- DyYB₄Rh₄ in P4/mmm, tetragonal: ML-r2SCAN bulk over shear modulus 1.83
- Co₂Al₃ in Immm, orthorhombic: ML-r2SCAN bulk over shear modulus 1.58
- Y₄PAu₃ in I4/mmm, tetragonal: ML-r2SCAN bulk over shear modulus 2.63
- Ta₇Te₁₂ in C2/m, monoclinic: ML-r2SCAN+rVV10 bulk over shear modulus 1.62
- Hf₃Ti₃Co₂S₁₂ in R3̄, rhombohedral: ML-r2SCAN bulk over shear modulus 1.53
- Ca3Cu2Ba4 in Pnnm: ML-r2SCAN bulk over shear modulus 1.87
- Ti₂MnFe₃Ge₂ in P4̄m2, tetragonal: ML-r2SCAN bulk over shear modulus 2.09
- BiSbTe₂S in R3m, rhombohedral: ML-r2SCAN+rVV10 bulk over shear modulus 1.61
- Nb3Sc3Ge2 in R32: ML-r2SCAN bulk over shear modulus 2.45
- Ba2Ag3Au2F12 in Cm: ML-r2SCAN bulk over shear modulus 3.48
- Nb12Sn3Sb in Pmmm: ML-r2SCAN+rVV10 bulk over shear modulus 4.12
- WRu₂Ir in P4/mmm, tetragonal: ML-r2SCAN bulk over shear modulus 1.59
- Ti₂W₃C₄ in C2/m, monoclinic: ML-r2SCAN bulk over shear modulus 1.66
- ZrSSn in P6̄2m, hexagonal: ML-r2SCAN bulk over shear modulus 2.39
- TmCr₄Ge₈ in I4/mmm, tetragonal: ML-r2SCAN bulk over shear modulus 1.27
- Ti₂Ru₄InGe in R3̄m, rhombohedral: ML-r2SCAN bulk over shear modulus 2.18